Surrogate-model predictions

wurtzite AlN, I replacing a N atom paired with Sn on the Al site by ML-HSE06 -> binding energy (Fermi level at mid-gap) -1.36 eV
wurtzite BeO, 1NN complex of an empty O lattice site with the P-on-O substitution by estimated HSE06 -> binding energy (positive if they attract) (Fermi level at mid-gap) 1.24 eV
monoclinic ZrO2, Ge on Zr's site next to Si on Zr's site by surrogate HSE06 -> binding energy (attraction positive) for Ge_Zr(0) + Si_Zr(0) → Ge_Zr–Si_Zr(0) 0.61 eV
zinc-blende GaAs, P_As-Sn_Ga complex by ML-HSE06 -> complex binding energy, P_As(0) + Sn_Ga(+1) → P_As–Sn_Ga(+1) 0.01 eV